Estimated by a model fitted to DFT

ML-r2SCAN+rVV10 run on NbAs (001) on trigonal GeO2 (10-11) (remark: this method failed a lab check: work of separation) finished: work of separation = 3.9 J/m^2
ML-r2SCAN+rVV10 run on Immm Nb3B4(001) on Pm-3m CsBr(110) (remark: this method failed a lab check: work of separation) finished: work of separation = 0.6 J/m^2
ML-r2SCAN+rVV10 run on Fm-3m Pt(111) on Pbca ZnSb(010) (remark: this method failed a lab check: work of separation) finished: work of separation = 2.6 J/m^2
ML-r2SCAN+rVV10 run on RuO2 (100) on VIr3 (110) finished: work of separation = 3.4 J/m^2